Estimates, from a fitted model

# ML-estimated shear modulus μ [gigapascals]; ML-estimated Debye temperature θ_D [K]; ML-estimated highest phonon frequency ω_max [cm^-1]; ML-estimated enthalpy of formation [eV/atom]; ML-estimated bulk modulus [GPa]
Gd2Zr0.5Ti1.5O7, 94, 512, 787, -3.7, 182
KCa2Cl5, 9.9, 237, 267, -2.6, 20.9
CdAs1.9Sb0.1, 20.5, 210, 260, -0.08, 44.0
LaTaS4, 30.0, 266, 406, -1.7, 70
Mn3C2, 125, 602, 687, -0.11, 203
barium zinc orthosilicate, 38.1, 381, 970, -3.0, 86
TiB1.47Se0.5, 147, 760, 744, -1.0, 180
LaLuCl6, 15.8, 221, 264, -2.7, 35.4
Mg0.99Ni0.01, 18.1, 395, 271, -0.01, 35.8
SrY2Al2Bi2O10, 61, 410, 791, -2.9, 115
Ce2Zn3Si3O12, 46.2, 446, 1009, -3.0, 118
TaNbSe2O8, 40.4, 323, 961, -2.0, 48.6
Fe1.43Ni1.57, 79, 434, 274, -0.06, 176
Ge3As2, 35.9, 298, 248, -0.05, 49.7
Hf3GeC2, 125, 445, 626, -1.0, 201
GdRh3C0.8B0.2, 71, 319, 564, -0.58, 190
CaCo2B4O10, 83, 702, 1321, -2.4, 160
FeGeV3O11 (R-3c), 39.7, 454, 990, -2.1, 78
Mg2Si0.49Sn0.15Ge0.35Bi0.01, 44.1, 480, 287, -0.29, 52
ZrMoCo (P63/mmc), 54, 316, 288, -0.23, 176
Mn2.43Fe0.47Ca0.12V0.08Cr1.9Si3O12, 79, 626, 933, -2.6, 167
potassium calcium trifluoride, 28.1, 419, 376, -3.7, 50
V2PtC (P63/mmc), 118, 451, 618, -0.57, 254
Zr(CuGe)6, 61, 364, 290, -0.19, 119